Estimates for ideal, clean interfaces

crystal	theory	remark	work of separation [J/m²]
Ag2BaGeS4(110) [I-42m] covered by Zn2V2O7(021) [C2/m]	ML-r²SCAN+rVV10	-	0.83
ε-TaN-type TaN(11−20) with a Ba(110) overlayer	ML-r²SCAN+rVV10	this method has passed no lab check, and failed one on pairs that react	1.99
Pm-3m ScPd3(110) on P6/mmm HfB2(11-20)	ML-r²SCAN+rVV10	-	4.09
LaScO3(100) [Pnma] covered by HfN(100) [Fm-3m]	ML-r²SCAN+rVV10	this method failed a lab check: work of separation	2.04
BAs(100) [F-43m] covered by BaSe(100) [Fm-3m]	ML-r²SCAN+rVV10	-	0.92
LuNbO4(110) [C2/c] covered by GdSb(100) [Fm-3m]	ML-r²SCAN+rVV10	this method failed a lab check: work of separation	1.19
Ti2N(110) [P42/mnm] covered by NbGe2(10-10) [P6222]	ML-r²SCAN+rVV10	-	3.99
Pnma SrHfO3(001) on Fm-3m CaF2(111)	ML-r²SCAN+rVV10	-	1.05
Hf2N2S(01-11) [P-3m1] covered by VP(10-10) [P63/mmc]	ML-r²SCAN+rVV10	this method failed a lab check: work of separation	0.86
Pm-3m YMg(110) on Fd-3m YPt2(111)	ML-r²SCAN+rVV10	-	3.4
MgSc2S4(100) [Fd-3m] covered by BiVO4(010) [C2/c]	ML-r²SCAN+rVV10	-	0.98
Ti5Se4(110) [I4/m] covered by MgPd(110) [Pm-3m]	ML-r²SCAN+rVV10	-	1.25
Fm-3m PaAs(100) on P63/mmc WSe2(0001)	ML-r²SCAN+rVV10	this method failed a lab check: work of separation	0.53
ZnV2O6(201) [C2/m] covered by Pd4S(100) [P-421c]	ML-r²SCAN+rVV10	this method failed a lab check: work of separation	1.07
F-43m NbRuSb(100) on F-43m SiC(100)	ML-r²SCAN+rVV10	-	4.3
PrMg2(111) [Fd-3m] covered by Ti3InN(111) [Pm-3m]	ML-r²SCAN+rVV10	-	2.61
NdGa2(10-11) [P6/mmm] covered by Mo(100) [Im-3m]	ML-r²SCAN+rVV10	-	3.56
ScSi(010) [Cmcm] covered by LaSe(100) [Fm-3m]	ML-r²SCAN+rVV10	-	0.97
ThTe(111) [Pm-3m] covered by MoO2(100) [P21/c]	ML-r²SCAN+rVV10	-	2.83
Fm-3m Cu(110) on P-43m Cu3TaTe4(110)	ML-r²SCAN+rVV10	this method failed a lab check: work of separation	1.09
HfSe3(001) [P21/m] covered by SiGe(110) [F-43m]	ML-r²SCAN+rVV10	-	0.48
MgO(001) with a Ga(010) overlayer	ML-r²SCAN+rVV10	this method failed a lab check: a work of adhesion's change between two substrates	0.42
I41/amd WB(001) on P63mc AlN(10-10)	ML-r²SCAN+rVV10	this method failed a lab check: work of separation	2.3
CdS(100) [F-43m] covered by AgGaS2(101) [I-42d]	ML-r²SCAN+rVV10	-	0.92
Pm-3m Cu3Au(110) on I4/mcm CoSn2(100)	ML-r²SCAN+rVV10	-	2.16
NaCl(100) [Fm-3m] covered by HfSi2(010) [Cmcm]	ML-r²SCAN+rVV10	this method failed a lab check: work of separation	0.2
P-3m1 NiTe2(0001) on P63/mmc Sm(0001)	ML-r²SCAN+rVV10	-	2.15
YScO3(100) [Pnma] covered by Mg2Ge(110) [Fm-3m]	ML-r²SCAN+rVV10	-	1.28
Mn2Au(001) [I4/mmm] covered by TbTe(100) [Fm-3m]	ML-r²SCAN+rVV10	-	1.75
PrMg2(111) [Fd-3m] covered by Nb3B4(001) [Immm]	ML-r²SCAN+rVV10	-	2.91
HfSi(210) with a Mo(110) overlayer	ML-r²SCAN+rVV10	this method has passed no lab check, and failed one on pairs that react	4.09
Fm-3m AcH2(110) on Fm-3m Au(100)	ML-r²SCAN+rVV10	-	2.01